Predictions of a model fitted to DFT for known or invented materials (not calculations):

crystal	symmetry	case	functional	result
KLiGdF5	P21/c	-	ML-r²SCAN + SOC	VB spin splitting 0.01 meV
ordered Mg0.125Zn0.875Se	F-43m	-	ML-r2SCAN meta-GGA	absolute hydrostatic piezoelectric constant d_h 0.03 pC/N
Cs6PuO6	R-3	-	ML-r2SCAN meta-GGA	density of states effective mass for electrons 11.4 m0
FrPtIO6	P312	-	ML-r2SCAN meta-GGA	density 6.50 g cm⁻³
K2UO2Br4	C2/m	-	ML-r²SCAN+rVV10 shifted to the HSE06 gap	absorption coefficient at 589 nm from direct transitions 0.0 per μm
ZnBe	Pm-3m	-	ML-revTPSS	density 5.67 g cm⁻³
CaScIn	P4/nmm	-	ML-r2SCAN meta-GGA	stiffness matrix element C11 71 GPa
V6Si6OsPd6	P21/m	-	ML-r2SCAN meta-GGA	Debye sound velocity v_D 3.52 km s⁻¹
SnIrF6	P-31c	at 300 K	ML-r²SCAN+U	frequency at which the normalised accumulated lattice thermal conductivity reaches 90% 140 cm-1
Cs2NiF4	I4/mmm	-	ML-r²SCAN+rVV10	magnetic moment 0.001 μB per atom
ErPdIn	P-62m	-	ML-r2SCAN meta-GGA	reflectivity at 650 nm 51.2 %
SrHf2Zr2P6O24	P-1	at 300 K	ML-r2SCAN meta-GGA	frequency at which the normalised accumulated lattice thermal conductivity reaches 90% 308 cm-1